Machine-learning estimates, not calculations

Formula, Method, Remark, Work of separation W_sep [J/m2]
cubic NiMnSb (100) on top of tetragonal Na4OI2 (001), ML-predicted r²SCAN+rVV10, this method failed a lab check: work of separation, 0.55
monoclinic Ta2Se3 (10-1) on top of orthorhombic Cu3Al (100), ML-predicted r²SCAN+rVV10, -, 0.89
Fm-3m NiSi2(111) on I4/mmm SrGa4(101), ML-predicted r²SCAN+rVV10, -, 1.6
orthorhombic Pd3B (010) on top of cubic ScRh3 (111), ML-predicted r²SCAN+rVV10, -, 3.19
Al2O3 (11−20) (corundum type)–Re (0001) interface, ML-predicted r²SCAN+rVV10, this method failed a lab check: a work of adhesion's change between two substrates, 1.59
cubic CeO2 (110) on top of orthorhombic Sr2Ta2O7 (010), ML-predicted r²SCAN+rVV10, -, 1.79
cubic Li (110) on top of orthorhombic ZnSb (001), ML-predicted r²SCAN+rVV10, this method failed a lab check: work of separation, 1.31
R-3m CdCN2(11-20) on P63mc InN(10-10), ML-predicted r²SCAN+rVV10, -, 1.63
monoclinic tungsten trioxide-structured WO3 (001)–TiN (001) interface, ML-predicted r²SCAN+rVV10, this method failed a lab check: a work of adhesion's change between two substrates, 1.29
cubic TbTe (100) on top of tetragonal InGaP2 (100) [zincblende (110)], ML-predicted r²SCAN+rVV10, this method failed a lab check: work of separation, 0.89
Co2Si-structured Ni2Si (101)–Ce (001) interface, ML-predicted r²SCAN+rVV10, "this method has passed no lab check, and failed one on pairs that react", 3.54
Pm-3m Ni3Si(100) on Cmcm TiSi2(001), ML-predicted r²SCAN+rVV10, -, 4.66
orthorhombic InS (010) on top of monoclinic Ga4GeO8 (20-1), ML-predicted r²SCAN+rVV10, -, 0.88
Fm-3m Ni(100) on R-3 ZnTiO3(0001), ML-predicted r²SCAN+rVV10, this method failed a lab check: work of separation, 1.23
tetragonal TiGa3 (101) on top of cubic GaSb (110), ML-predicted r²SCAN+rVV10, this method failed a lab check: work of separation, 1.5
W(110) on Nb2C(01−12) (anti-CdI2 structure), ML-predicted r²SCAN+rVV10, "this method has passed no lab check, and failed one on pairs that react", 4.2
cubic YIr2 (100) on top of orthorhombic ZnGeN2 (010), ML-predicted r²SCAN+rVV10, this method failed a lab check: work of separation, 2.89
P6/mmm CoSn(0001) on Pbca ZnAs(001), ML-predicted r²SCAN+rVV10, this method failed a lab check: work of separation, 2.27
Pnma HfSi(001) on R-3m TlErS2(0001), ML-predicted r²SCAN+rVV10, this method failed a lab check: work of separation, 1.09
trigonal Ge2As2Te5 (0001) on top of hexagonal InN (0001)A, ML-predicted r²SCAN+rVV10, -, 1.08
cubic Cu3Au (111) on top of cubic LaZn (111), ML-predicted r²SCAN+rVV10, -, 2.57
hexagonal YCo5 (0001) on top of cubic Ni3Ge (100), ML-predicted r²SCAN+rVV10, -, 4.55
cubic NbO (100) on top of hexagonal ZrNi3 (10-10), ML-predicted r²SCAN+rVV10, -, 4.27
tetragonal Hf2Si (001) on top of cubic Pt (100), ML-predicted r²SCAN+rVV10, -, 6.88
Fm-3m Ir(111) on P42/mnm RuIn3(101), ML-predicted r²SCAN+rVV10, this method failed a lab check: work of separation, 3.16
CuAl2-structured Ta2B (101)–Os (0001) interface, ML-predicted r²SCAN+rVV10, "this method has passed no lab check, and failed one on pairs that react", 5.32
Fm-3m Pb(111) on P-6m2 WC(10-10), ML-predicted r²SCAN+rVV10, -, 1.76
CrB-structured VB (101)–W (110) interface, ML-predicted r²SCAN+rVV10, "this method has passed no lab check, and failed one on pairs that react", 4.97
Fm-3m TaN(100) on Fdd2 Ba3P4(100), ML-predicted r²SCAN+rVV10, this method failed a lab check: work of separation, 1.19
trigonal SiTe2 (0001) on top of hexagonal Pt2Si3 (0001), ML-predicted r²SCAN+rVV10, -, 1.97
cubic ThN (110) on top of rhombohedral BiAlO3 (11-20), ML-predicted r²SCAN+rVV10, this method failed a lab check: work of separation, 3.77
orthorhombic perovskite-structured LaGaO3 (100)–Ti (0001) interface, ML-predicted r²SCAN+rVV10, this method failed a lab check: a work of adhesion's change between two substrates, 3.72